Properties predicted by machine learning for real and hypothetical materials (not calculations).

Task: estimate the ML-r²SCAN+rVV10 with HSE06 band edges result for P63mc ZnS(0001)A [4H polytype] contacted by P63/mmc Nb2AlC(0001) (remark: this method failed a lab check).
Answer: n-type SBH 1.49 eV

Q: What does ML-r²SCAN+rVV10 with HSE06 band edges give for R-3m Ca2PI(0001) contacted by P-3m1 PtSe2(0001) (remark: this method failed a lab check)?
A: The n-type SBH is 1.54 eV.

Task: estimate the ML-r²SCAN+rVV10 with HSE06 band edges result for Pnma Sb2Se3(100) contacted by P6/mmm ScB2(11-20) (remark: this method failed a lab check).
Answer: n-type SBH 0.49 eV

Task: estimate the ML-r²SCAN+rVV10 with HSE06 band edges result for I4/mmm Ba2HfS4(001) contacted by Fm-3m YSb(100) (remark: this method failed a lab check).
Answer: n-type SBH -0.26 eV